crystal; theory; density [g/cm³]
amorphous As85Al15 oxynitride with 29% N; an ML model of a learned potential; 3.90
melt-quenched amorphous Ge23Ga16As8Se53; an ML model of a learned potential; 4.61